{"compound": "ZnGa2SiN4", "space_group": "#121", "system": "vacant Zn site (VZn)", "method": "ML-DD-RSH-CAM", "remark": "further charges may be stable", "(0/-) defect level above the top of the valence band [eV]": 1.59}
{"compound": "Fe3Al2Ge", "space_group": "#12", "method": "ML-r2SCAN", "free-carrier plasma frequency [eV]": 2.16}
{"compound": "Rb2HgSnS4", "space_group": "#121", "method": "ML-r2SCAN+rVV10", "formation energy [eV per atom]": -0.90}
{"compound": "P63/mmc Mo2GaC(0001) on P-3m1 SrZn2P2(0001)", "method": "ML-r2SCAN+rVV10 with HSE06 band edges", "remark": "this method failed a lab check", "n-type barrier height [eV]": 0.38}
{"compound": "amorphous Hf95Mo5 oxide", "method": "ML-r2SCAN+rVV10", "remark": "a learned potential made the glass", "Young's modulus of elasticity [GPa]": 145}
{"compound": "a-Ge0.2Si0.15Te0.11Se0.54", "method": "ML-r2SCAN+rVV10", "remark": "a learned potential made the glass", "ΔEf [eV per atom]": -0.24}
{"compound": "Y2GeC2O9", "space_group": "#19", "method": "ML-r2SCAN", "G [GPa]": 46.0}
{"compound": "KHS2O7 (potassium hydrogen disulfate)", "space_group": "#14", "method": "ML-r2SCAN", "effective hole mass [mₑ]": 26.0}